# A fitted model's guesses for known or invented materials (not first-principles results)

At the ML-r2SCAN+rVV10 level, Rh(111) on Nb-ended NbB2(0001) (aluminium diboride structure) (remark: this method failed a lab check) shows a separation work of 6.16 J/m^2. According to ML-r2SCAN+rVV10, tetragonal CaBiO₂Cl [I4mm] has a predicted energy gap of 2.72 eV. According to ML-HSE06+SOC, In0.9375Ga0.0625P/In0.125Al0.25Ga0.625As0.0625P0.0625Sb0.875 on InP(001) (remark: this method failed a lab check) has a valence-band offset (In₀.₉₃₇₅Ga₀.₀₆₂₅P minus In₀.₁₂₅Al₀.₂₅Ga₀.₆₂₅As₀.₀₆₂₅P₀.₀₆₂₅Sb₀.₈₇₅) of -1.09 eV. At the ML-DFT-r2SCAN level, a TiSi₃/HfO₂ stack (remark: a learned potential made the glass) shows a rigid work of separation of 1.84 J/m^2. According to an ML model of a dielectric-dependent hybrid+SOC, the β-Al₀.₅In₀.₅GaO₃/β-Al₁.₂₅In₀.₅Ga₀.₂₅O₃ interface, coherently strained to (−201)-oriented β-Ga₂O₃ (remark: this method failed a lab check) has a conduction-band offset (β-Al₁.₂₅In₀.₅Ga₀.₂₅O₃ minus β-Al₀.₅In₀.₅GaO₃) of 0.53 eV. At the ML-r2SCAN+rVV10 level, rhombohedral Cu₃Se₈ [R-3] shows a G of 25.9 GPa. According to ML-r2SCAN+rVV10 with HSE06 band edges, an orthorhombic Nb₅B₆(010) contact on cubic PbSe(100) (remark: this method failed a lab check) has an electron injection barrier of -0.12 eV. According to ML-r2SCAN+rVV10, a film of cubic MgAl₂O₄(100) on Mn5Si3-type Ti₅Si₃(10-10) (remark: this method failed a lab check) has an ideal work of separation (W_sep) of 3.38 J/m^2. According to ML-r2SCAN+rVV10, tetragonal Ag₅Bi₄S₉ [I4/mmm] has a predicted energy gap of 0.00 eV. At the ML model of the bands' velocities (r2SCAN, with PBEsol's spin-orbit correction) level, orthorhombic PuPt [Cmcm] shows a ħω_p (r²SCAN) of 3.18 eV. At the ML-HSE06+SOC level, tetragonal SrSnTe₂ [P4/mmm] shows a hole mass of 0.120 mₑ. At the ML-r2SCAN+rVV10 level, P6/mmm YSi2(10-10) on P4/mmm TiAl(101) (remark: this method failed a lab check) shows an ideal work of separation (W_sep) of 2.97 J/m^2.